{"compound": "NaRhO2 (10-14)/CuInO2 (01-12)", "method": "ML-r2SCAN+rVV10 with HSE06 band edges", "barrier height for holes going from the film to the substrate [eV]": -0.12}
{"compound": "ZnFe2O4 (110)/Cu2ZnGeTe4 (100)", "method": "ML-r2SCAN+rVV10 with HSE06 band edges", "barrier height for holes going from the film to the substrate [eV]": -1.88}